Surrogate-model predictions

{"formula": "orthorhombic TiSi(110) on top of rhombohedral PdCoO2(0001)", "xc": "surrogate r2SCAN+rVV10", "work of separation [J/m²]": 4.82}
{"formula": "P-6m2 ZrTe(10-10) on P21/c Pt5Se4(001)", "xc": "surrogate r2SCAN+rVV10", "work of separation [J/m²]": 0.69}
{"formula": "cubic CoSi2(110) on top of cubic HoTl(110)", "xc": "surrogate r2SCAN+rVV10", "work of separation [J/m²]": 2.93}
{"formula": "tetragonal Ba4Sb2O(001) on top of cubic TbN(100)", "xc": "surrogate r2SCAN+rVV10", "work of separation [J/m²]": 0.5}
{"formula": "Pm-3m TiTc(110) on Pnma Ca2Si(011)", "xc": "surrogate r2SCAN+rVV10", "remark": "this method failed a lab check: work of separation", "work of separation [J/m²]": 2.12}
{"formula": "cubic InAs(110) on top of rhombohedral IrF3(10-14)", "xc": "surrogate r2SCAN+rVV10", "work of separation [J/m²]": 2.33}
{"formula": "cubic TiW(110) [bcc (110)] on top of TiO2(110) (P42/mnm)", "xc": "surrogate r2SCAN+rVV10", "remark": "this method failed a lab check: work of separation", "work of separation [J/m²]": 2.95}
{"formula": "tetragonal Sn(100) on top of cubic Y2O3(110)", "xc": "surrogate r2SCAN+rVV10", "remark": "this method failed a lab check: work of separation", "work of separation [J/m²]": 0.82}
{"formula": "P-62m Pt2Ge(11-21) on Pm-3m VIr3(100)", "xc": "surrogate r2SCAN+rVV10", "work of separation [J/m²]": 4.69}
{"formula": "tetragonal In(101) on top of orthorhombic Sr2Ta2O7(010)", "xc": "surrogate r2SCAN+rVV10", "remark": "this method failed a lab check: work of separation", "work of separation [J/m²]": 0.48}
{"formula": "hexagonal Ru7B3(0001) on top of cubic ZrO2(111)", "xc": "surrogate r2SCAN+rVV10", "remark": "this method failed a lab check: work of separation", "work of separation [J/m²]": 2}
{"formula": "cubic Ag(100) on top of cubic AlSb(110)", "xc": "surrogate r2SCAN+rVV10", "remark": "this method failed a lab check: work of separation", "work of separation [J/m²]": 1.22}
{"formula": "Li(110) in contact with Zr-terminated CaZrO3(010)", "xc": "surrogate r2SCAN+rVV10", "remark": "this method failed a lab check: a work of adhesion's change between two substrates", "work of separation [J/m²]": 1.19}
{"formula": "P4/nmm HfSiS(001) on P-3m1 BaMg2As2(10-11)", "xc": "surrogate r2SCAN+rVV10", "remark": "this method failed a lab check: work of separation", "work of separation [J/m²]": 0.47}
{"formula": "tetragonal MnPt(110) on top of hexagonal Zr5Si3(10-10)", "xc": "surrogate r2SCAN+rVV10", "work of separation [J/m²]": 3.75}
{"formula": "R-3m Bi(0001) on Fd-3m PrPt2(100)", "xc": "surrogate r2SCAN+rVV10", "work of separation [J/m²]": 1.61}
{"formula": "cubic Ta(110) on top of orthorhombic PdGe(011)", "xc": "surrogate r2SCAN+rVV10", "work of separation [J/m²]": 3.46}
{"formula": "CuZn(110) on Sn-ended SrSnO3(010) (orthorhombic perovskite structure)", "xc": "surrogate r2SCAN+rVV10", "remark": "this method failed a lab check: a work of adhesion's change between two substrates", "work of separation [J/m²]": 1.56}
{"formula": "I-42d AgInS2(110) on Fm-3m Rb2O(110)", "xc": "surrogate r2SCAN+rVV10", "work of separation [J/m²]": 1.16}
{"formula": "Pm-3m MgAg(110) on P63/mmc Ta4AlC3(0001)", "xc": "surrogate r2SCAN+rVV10", "work of separation [J/m²]": 3.11}
{"formula": "orthorhombic Pt2Ge3(100) on top of orthorhombic Cu2ZnSiS4(010)", "xc": "surrogate r2SCAN+rVV10", "remark": "this method failed a lab check: work of separation", "work of separation [J/m²]": 1.16}
{"formula": "tetragonal Zr2Si(101) on top of trigonal PtSe2(0001)", "xc": "surrogate r2SCAN+rVV10", "work of separation [J/m²]": 1.93}
{"formula": "cubic Ni(111) on top of monoclinic TaON(100)", "xc": "surrogate r2SCAN+rVV10", "remark": "this method failed a lab check: work of separation", "work of separation [J/m²]": 1.46}
{"formula": "Fm-3m Al(111) on F-43m CuI(110)", "xc": "surrogate r2SCAN+rVV10", "remark": "this method failed a lab check: work of separation", "work of separation [J/m²]": 0.7}